Tl4Ta2O11 (P-1) by ML-r2SCAN+rVV10 shifted to the HSE06 gap -> onset of direct absorption at 10 per μm 3.09 eV